Surrogate-model predictions

Compound & Space group & Case & Functional & Remark & Result \\
\hline
hexagonal La2O3 & P-3m1, #164 & complex formed by a substitutional Si impurity at the La site and a substitutional Fe impurity at the La site (Si_La–Fe_La) & ML-predicted DFT-HSE06 & - & binding energy (positive if bound) for Fe_La′ + Si_La′ -> (Fe_La-Si_La)′′ 0.58 eV \\
monoclinic ZrO2 & - & complex formed by a substitutional Sr impurity at the Zr site and a substitutional In impurity at the Zr site (Sr_Zr–In_Zr) & ML-DFT-HSE06 & - & binding energy (positive if bound) for In_Zr′ + Sr_Zr× -> (In_Zr-Sr_Zr)′ 0.7 eV \\
zinc-blende Si0.5Ge0.5 & F-43m, #216 & complex formed by a Ni interstitial defect and a Cu interstitial defect (Ni_i–Cu_i), chemically ordered alloy & ML-estimated DFT-HSE06 & - & binding energy (positive if bound) for Cu_i• + Ni_i× -> (Cu_i-Ni_i)• 0.24 eV \\
zircon-type ZrSiO4 & - & complex formed by a substitutional N impurity at the O site and a substitutional Lu impurity at the Zr site (N_O–Lu_Zr) & ML-estimated DFT-HSE06 & - & binding energy (positive if bound) for Lu_Zr′ + N_O••••• -> (Lu_Zr-N_O)•••• 1.83 eV \\
cubic diamond (C) & - & complex formed by a Cu interstitial defect and a C vacancy (Cu_i–V_C) & ML-DFT-HSE06 & - & binding energy (positive if bound) for E_F at the CBM 6.2 eV \\
α-quartz SiO2 & P3221 & Ag on Si's site next to Mg on Si's site & surrogate DFT-HSE06 & - & binding energy (positive if bound) for Ag_Si′ + Mg_Si′ -> (Ag_Si-Mg_Si)′′ 1.58 eV \\
monoclinic ordered Hf0.5Zr0.5O2 & Pc, #7 & complex formed by a substitutional F impurity at the O site and a substitutional C impurity at the Hf site (F_O–C_Hf), chemically ordered alloy & estimated DFT-HSE06 & - & binding energy (positive if bound) for C_Hf′′′′ + F_O′ -> (C_Hf-F_O)′′′′′ 1.88 eV \\
4H-SiC & P63mc, #186 & complex formed by a substitutional Se impurity at the Si site and a substitutional P impurity at the C site (Se_Si–P_C) & ML-predicted DFT-HSE06 & - & binding energy (positive if bound) for neutral defects 0.9 eV \\
fcc Rh & - & interstitial F (F_i) diffusion & ML-DFT-r2SCAN & - & migration barrier 0.66 eV \\
diamond cubic Si & - & complex formed by a substitutional Au atom and a substitutional Ag atom (Au_Si–Ag_Si) & ML-DFT-HSE06 & - & binding energy (positive if bound) for Ag_Si× + Au_Si′ -> (Ag_Si-Au_Si)′ 1.71 eV \\
α-Ge & - & complex formed by a Li interstitial defect and a substitutional As atom (Li_i–As_Ge) & ML-predicted DFT-HSE06 & - & binding energy (positive if bound) for E_F at midgap -0.33 eV \\
cubic BN & - & complex formed by a Ni interstitial defect and a substitutional Na impurity at the B site (Ni_i–Na_B) & ML-DFT-HSE06 & shallow levels aren't counted & (0/1−) level relative to the valence band maximum 2.24 eV \\